Estimated by a model fitted to DFT

* Pnma Sb2Se3(100) on I-42d ZnGeAs2(110): ML-predicted r2SCAN+rVV10 work of separation W_sep 0.36 J/m2
* CuGaS₂(101) [I4̄2d]/CaSnO₃(010) [Pnma] stack: ML-predicted r2SCAN+rVV10 work of separation W_sep 0.81 J/m2
* Ag₂ZnSnS₄(001) [I4̄2m]/InS(100) [Pnnm] stack: ML-predicted r2SCAN+rVV10 work of separation W_sep 0.32 J/m2
* P3221 SiO2(10-10) on Pnma LaRhO3(110): ML-predicted r2SCAN+rVV10 work of separation W_sep 2.59 J/m2
* SrHg(110) [Pm3̄m]/Ho(101̄0) [P6₃/mmc] stack: ML-predicted r2SCAN+rVV10 work of separation W_sep 1.64 J/m2
* ScRh₃(110) [Pm3̄m]/MgAl₂O₄(110) [Fd3̄m] stack: ML-predicted r2SCAN+rVV10 (remark: this method failed a lab check: work of separation) work of separation W_sep 1.8 J/m2
* Hf(101̄0) [P6₃/mmc]/YGe(001) [Cmcm] stack: ML-predicted r2SCAN+rVV10 work of separation W_sep 2.42 J/m2
* Fd-3m YNi2(111) on P6/mmm LaGa2(0001): ML-predicted r2SCAN+rVV10 work of separation W_sep 2.91 J/m2
* WS₂(0001) [P6₃/mmc]/BaCO₃(001) [Pnma] stack: ML-predicted r2SCAN+rVV10 work of separation W_sep 0.28 J/m2
* AlN(101̄0) [P6₃mc]/BaBr₂(101) [Pnma] stack: ML-predicted r2SCAN+rVV10 work of separation W_sep 0.91 J/m2
* P-3m1 Ti2O(10-10) on P63/m Sr3GaN3(0001): ML-predicted r2SCAN+rVV10 (remark: this method failed a lab check: work of separation) work of separation W_sep 3.11 J/m2
* Pb(111) [Fm3̄m]/Nb₃Pt(111) [Pm3̄n] stack: ML-predicted r2SCAN+rVV10 work of separation W_sep 2.59 J/m2
* Ta₂B(101) [I4/mcm]/CaNb₂O₄(010) [Pbcm] stack: ML-predicted r2SCAN+rVV10 (remark: this method failed a lab check: work of separation) work of separation W_sep 1.13 J/m2
* W₅Si₃(100) [I4/mcm]/V(110) [Im3̄m] stack: ML-predicted r2SCAN+rVV10 work of separation W_sep 3.88 J/m2
* Co₂MnSi(110) [Fm3̄m]/BiO₂(100) [C2/c] stack: ML-predicted r2SCAN+rVV10 (remark: this method failed a lab check: work of separation) work of separation W_sep 0.99 J/m2
* YMg(110) [Pm3̄m]/RuAl(110) [Pm3̄m] stack: ML-predicted r2SCAN+rVV10 work of separation W_sep 3.44 J/m2
* CuMnAs(100) [P4/nmm]/TaIrTe₄(001) [Pmn2₁] stack: ML-predicted r2SCAN+rVV10 work of separation W_sep 0.88 J/m2
* P63/mmc Pt2Si3(0001) on Pm-3m ZrRu(111): ML-predicted r2SCAN+rVV10 work of separation W_sep 4.1 J/m2
* HfB₂(0001) [P6/mmm]/Ti₂N(210) [P4₂/mnm] stack: ML-predicted r2SCAN+rVV10 work of separation W_sep 6.59 J/m2
* Be(0001) [P6₃/mmc]/VB(111) [Cmcm] stack: ML-predicted r2SCAN+rVV10 work of separation W_sep 3.88 J/m2
* Cu(111)/ReB₂(112̄0) interface: ML-predicted r2SCAN+rVV10 (remark: this method has passed no lab check, and failed one on pairs that react) work of separation W_sep 3.88 J/m2
* Cd(0001) [P6₃/mmc]/Ti₅Al₂C₃(0001) [R3̄m] stack: ML-predicted r2SCAN+rVV10 work of separation W_sep 3.18 J/m2
* CoAl(110)/Sn-terminated CaSnO₃(010) interface: ML-predicted r2SCAN+rVV10 (remark: this method failed a lab check: a work of adhesion's change between two substrates) work of separation W_sep 2.14 J/m2
* LaMg₃(100) [Fm3̄m]/CoB(001) [Pnma] stack: ML-predicted r2SCAN+rVV10 work of separation W_sep 3.22 J/m2
* Co(101̄0) [P6₃/mmc]/GaS(0001) [P6₃/mmc] stack: ML-predicted r2SCAN+rVV10 (remark: this method failed a lab check: work of separation) work of separation W_sep 0.68 J/m2
* Ti₃Al(0001) [P6₃/mmc]/Al(100) [Fm3̄m] stack: ML-predicted r2SCAN+rVV10 work of separation W_sep 3.45 J/m2
* YB₄(001) [P4/mbm]/SrO(100) [Fm3̄m] stack: ML-predicted r2SCAN+rVV10 (remark: this method failed a lab check: work of separation) work of separation W_sep 2.73 J/m2
* Ag₂F(011̄1) [P3̄m1]/IrGe(001) [Pnma] stack: ML-predicted r2SCAN+rVV10 work of separation W_sep 1.82 J/m2
* R-3m TlBiS2(0001) on P63/mmc LaSeF(0001): ML-predicted r2SCAN+rVV10 work of separation W_sep 1.06 J/m2
* HfIr₃(111) [Pm3̄m]/SrMg₂Sb₂(0001) [P3̄m1] stack: ML-predicted r2SCAN+rVV10 (remark: this method failed a lab check: work of separation) work of separation W_sep 2.03 J/m2
* P63mc ZnO(0001)A on Cmcm BaPdS2(110): ML-predicted r2SCAN+rVV10 work of separation W_sep 1.17 J/m2
* CaIr₂P₂(0001) [P3₂21]/LuPO₄(100) [I4₁/amd] stack: ML-predicted r2SCAN+rVV10 work of separation W_sep 1 J/m2